Estimated by a model fitted to DFT

## HfZrO4 [Pc, #7], Zn–Ca complex (Zn_{Zr}–Ca_{Zr}), an ordered alloy
ML-estimated hybrid DFT (HSE06) results
binding energy E_b (isolated defects minus complex) for neutral defects: 1.18 eV

## ceria (CeO2), complex of the cobalt interstitial and manganese incorporated on the cerium sublattice
estimated hybrid DFT (HSE06) results
binding energy E_b (isolated defects minus complex) for Mn_{Ce}′ + Co_{i}^•• -> (Mn_{Ce}–Co_{i})^•: 1.42 eV

## hexagonal La2O3, O–Zn complex (O_{i}–Zn_{La})
estimated hybrid DFT (HSE06) results
binding energy E_b (isolated defects minus complex) for neutral defects: 0.53 eV

## hexagonal GaN, Si–Mo complex (Si_{Ga}–Mo_{Ga})
estimated hybrid DFT (HSE06) results
binding energy E_b (isolated defects minus complex) for Mo_{Ga}^•• + Si_{Ga}^• -> (Mo_{Ga}–Si_{Ga})^•••: -0.86 eV

## monoclinic HfO2, Li–C complex (Li_{Hf}–C_{O})
ML-hybrid DFT (HSE06) results
binding energy E_b (isolated defects minus complex) for C_{O}^• + Li_{Hf}′′′ -> (C_{O}–Li_{Hf})′′: 1.74 eV

## Si-I, Mn–Ag complex (Mn_{i}–Ag_{Si})
ML-estimated hybrid DFT (HSE06) results
binding energy E_b (isolated defects minus complex) for Ag_{Si}′ + Mn_{i}^• -> (Ag_{Si}–Mn_{i})^×: 1.86 eV

## rutile GeO2 [P42/mnm], Br on O's site next to W on Ge's site
ML-predicted hybrid DFT (HSE06) results
binding energy E_b (isolated defects minus complex) for neutral defects: 0.31 eV

## rhombohedral LaAlO3 [R-3c, #167], Sr–Li complex (Sr_{La}–Li_{Al})
ML-hybrid DFT (HSE06) results
binding energy E_b (isolated defects minus complex) for Fermi level at the conduction band minimum: -0.3 eV

## β-Si3N4 [P63/m, #176], I–C complex (I_{N}–C_{N})
ML-hybrid DFT (HSE06) results
binding energy E_b (isolated defects minus complex) for C_{N}′ + I_{N}^•• -> (C_{N}–I_{N})^•: 1.53 eV

## zircon-type HfSiO4, Y–Ga complex (Y_{Hf}–Ga_{O})
estimated hybrid DFT (HSE06) results
binding energy E_b (isolated defects minus complex) for Ga_{O}^• + Y_{Hf}′ -> (Ga_{O}–Y_{Hf})^×: 0.62 eV

## theta-Al2O3 [C2/m], interstitial Be next to interstitial Ni
ML-estimated hybrid DFT (HSE06) results
binding energy E_b (isolated defects minus complex) for Be_{i}^•• + Ni_{i}^•• -> (Be_{i}–Ni_{i})^••••: -1.7 eV

## InGaZnO4 [P2/m, #10], W–Ga complex (W_{In}–Ga_{Zn}), an ordered alloy
ML-predicted hybrid DFT (HSE06) results
binding energy E_b (isolated defects minus complex) for Fermi level at the valence band maximum: -0.88 eV

## monoclinic ZrO2 [P21/c, #14], Co–N complex (Co_{i}–N_{O})
ML-predicted hybrid DFT (HSE06) results
binding energy E_b (isolated defects minus complex) for N_{O}^•• + Co_{i}^•• -> (N_{O}–Co_{i})^••••: -0.23 eV

## MgO [Fm-3m, #225], Li–Ca complex (Li_{Mg}–Ca_{Mg})
surrogate hybrid DFT (HSE06) results
binding energy E_b (isolated defects minus complex) for Fermi level at the valence band maximum: 0.49 eV

## 3C-SiC, Ge–B complex (Ge_{Si}–B_{C})
surrogate hybrid DFT (HSE06) results
binding energy E_b (isolated defects minus complex) for B_{C}^• + Ge_{Si}^× -> (B_{C}–Ge_{Si})^•: 0.19 eV

## wurtzite BeO, Ni–F complex (Ni_{i}–F_{O})
ML-estimated hybrid DFT (HSE06) results
binding energy E_b (isolated defects minus complex) for F_{O}^• + Ni_{i}^•• -> (F_{O}–Ni_{i})^•••: -1.87 eV